Ti₂GeFe₃ (space group C222₁), iron diffusion via vacancies, path: the easiest by ML-r²SCAN on a learned potential's paths → activation energy for migration 1.22 eV
Pm-3m TbMg(100) on Cmcm Sr2Ta2O7(010) by ML-r²SCAN+rVV10 with HSE06 band edges (remark: this method failed a lab check; 4f levels left out) → n-SBH -0.05 eV
Cr₅FrS₈ (space group C2/m) by ML-r2SCAN → estimated energy band gap 1.21 eV
pentamolybdenum trisilicide on gallium phosphide (110) by ML-r2SCAN → interface energy per unit area 1.50 J/m²